Estimates, from a fitted model

Columns: ML-estimated atomic volume [Å³]; ML-estimated thermal conductivity k [W/(cm K)]; ML-estimated enthalpy of formation from the elements [eV/atom]
Sr2Tl0.85Fe0.15CuO5.24 is 13.52 0.019 -1.87
Sr(AlSn)2 is 27.7 0.045 -0.38
Mn0.9Cd0.1Te is 26.9 0.016 -0.53
Cs₁.₉₈N₀.₀₂H₀.₄₈CCl₆ (Fm-3m, no. 225) is 29.6 0.0051 -1.27
Ni₃B₆Cu₈ is 9.50 0.35 -0.08
B₃Cs₂SbSe₈ is 27.8 0.0076 -0.56
Ca₃Ga₆Bi₂Se₂S₁₃ is 23.0 0.0077 -1.13
R-3 TiTa2.8Nb0.2O6 is 12.40 0.044 -2.81